Surrogate-model predictions

formula; functional; work of separation [J/m²]
orthorhombic CaSnO3 (100) covered by LaRhO3 (001); ML-estimated r²SCAN+rVV10; 3.04